crystal & functional & remark & ε$_s$ \\
\hline
amorphous tellurium silicon zirconium oxide (Si/(Te+Si+Zr) = 0.19, Zr/(Te+Si+Zr) = 0.13) & ML-DFT (r2SCAN) & a learned potential made the glass & 16.4 \\
amorphous SrGeO$_x$ (Sr:Ge = 76:24) & ML-DFT (r2SCAN) & a learned potential made the glass & 12.5 \\
amorphous SiPLaO$_x$ (Si:P:La = 53:37:10) & ML-DFT (r2SCAN) & a learned potential made the glass & 5.42 \\
amorphous Sc-Si-O-N (cation ratio Sc:Si = 80:20, N/(N+O) = 0.32) & ML-DFT (r2SCAN) & a learned potential made the glass & 19.1 \\
amorphous Mo42Nb23Ge20La15 oxide & ML-DFT (r2SCAN) & a learned potential made the glass & 13.7 \\
amorphous Si–Sb–Te (44 at.% Si, 30 at.% Sb and 26 at.% Te) & ML-DFT (r2SCAN) & a learned potential made the glass & 20.4 \\
amorphous Al37Hf36Zr27 oxide & ML-DFT (r2SCAN) & a learned potential made the glass & 16.7 \\
amorphous Te85La15 oxide & ML-DFT (r2SCAN) & a learned potential made the glass & 21.0 \\